Estimated by a model fitted to DFT

formula	symmetry	system	method	remark	result
monoclinic HfO₂	-	Al dopant on a Hf site paired with a Sr dopant on a Hf site	surrogate HSE	-	binding energy (positive if they attract) (between neutral defects) 1.73 eV
4H-SiC	P63mc	Lu on C's site next to interstitial N	ML-HSE	-	binding energy (positive if they attract) (Lu_C(-1) + N_i(-1) → Lu_C–N_i(-2)) 0.16 eV
theta-Al₂O₃	C2/m	Ga dopant on an O site paired with a Sc dopant on an Al site	ML-predicted HSE	shallow levels aren't counted	transition level above valence band (+3/+1) 2.51 eV